ML-r2SCAN, from the Fermi surface predicts that AuC6 (P6/mmm) has a direction-averaged plasma frequency of 6.04 eV.
ML-r2SCAN gives orthorhombic BaNiIn4 (Pmma, #51) an ωp of 3.48 eV.
ML-r2SCAN predicts that tetragonal TlV2Ga4 (I4/mmm, #139) has an ωp of 2.68 eV.
ML-r2SCAN predicts that orthorhombic Th4Sc2Ni4Ge7Rh5 (Cmcm, #63) has an ωp of 2.42 eV.